Estimated by a model fitted to DFT

body-centered cubic Nb (111)/inverse perovskite Ti3InN (111) junction by surrogate r²SCAN+rVV10 -> W_sep 3.6 J/m2
L12 NbRh3 (110)/orthorhombic PrScO3 (100) junction by surrogate r²SCAN+rVV10 (remark: this method failed a lab check: work of separation) -> W_sep 2.4 J/m2
Pt (001) on top of AlF3 (11−20) by surrogate r²SCAN+rVV10 (remark: this method failed a lab check: a work of adhesion's change between two substrates) -> W_sep 0.3 J/m2
cubic ZnAl2O4 (110)/cubic PtP2 (110) junction by surrogate r²SCAN+rVV10 -> W_sep 1.5 J/m2
Ibam SiSe2(010) on I-43m Li3NbO4(100) by surrogate r²SCAN+rVV10 -> W_sep 0.3 J/m2
cubic ScB12 (110)/cubic CdSe (110) junction by surrogate r²SCAN+rVV10 (remark: this method failed a lab check: work of separation) -> W_sep 1.5 J/m2
tetragonal Sn (100)/CrB-type TaB (010) junction by surrogate r²SCAN+rVV10 -> W_sep 3.4 J/m2
Pm-3m ScPd3(110) on P-4m2 InGaP2(112) [zincblende (110)] by surrogate r²SCAN+rVV10 (remark: this method failed a lab check: work of separation) -> W_sep 2.4 J/m2
fcc Cu (100)/pyrochlore Bi2Ir2O7 (111) junction by surrogate r²SCAN+rVV10 -> W_sep 2 J/m2
Fm-3m KBr(100) on P4/nmm BaHfN2(001) by surrogate r²SCAN+rVV10 -> W_sep 0.3 J/m2
trigonal SiO2 (01-11)/cubic Rb2O (100) junction by surrogate r²SCAN+rVV10 -> W_sep 0.9 J/m2
R-3m Ba3V2O8(0001) on Pnna BiNbO4(010) by surrogate r²SCAN+rVV10 -> W_sep 0.8 J/m2
tetragonal MoO2 (100)/tetragonal CdZnTe2 (100) [zincblende (110)] junction by surrogate r²SCAN+rVV10 (remark: this method failed a lab check: work of separation) -> W_sep 0.3 J/m2
rhombohedral LiPb (11-20)/cubic HfPdSn (110) junction by surrogate r²SCAN+rVV10 (remark: this method failed a lab check: work of separation) -> W_sep 1.8 J/m2
cubic TiIr3 (110)/monoclinic Cu2SiSe3 (010) junction by surrogate r²SCAN+rVV10 (remark: this method failed a lab check: work of separation) -> W_sep 3.1 J/m2
cubic Ir (111)/orthorhombic SrV2O6 (100) junction by surrogate r²SCAN+rVV10 (remark: this method failed a lab check: work of separation) -> W_sep 0.7 J/m2